ML-r2SCAN gives Si(111) with a Ni2B overlayer an energy per unit interface area of 0.25 J m⁻². ML-r2SCANh predicts that Ca6N3HCl2 (#91) has an estimated band gap E_g of 3.36 eV. ML-r2SCAN+U gives BaMnGeO5 (C2/c) an estimated band gap E_g of 1.33 eV. ML-r2SCAN with HSE06 band edges gives hydrogen at an interstitial site in GeO2 (germania) (#152) (at the chemical potential limit most favorable to the defect) (remark: further charges may be stable) a defect formation enthalpy with the Fermi energy at midgap of 0.04 eV.